Surrogate-model predictions for materials that may not exist (not simulated directly).

[ML-r2SCAN+rVV10] rhombohedral KRb7Be2P4 in R32, rhombohedral, calculated at 300 K: lattice thermal diffusivity = 0.60 mm²/s
[ML-r2SCAN+rVV10] tetragonal W5Si3 (100) deposited on trigonal CdAs2O6 (10-10): shortest distance across = 1.85 Å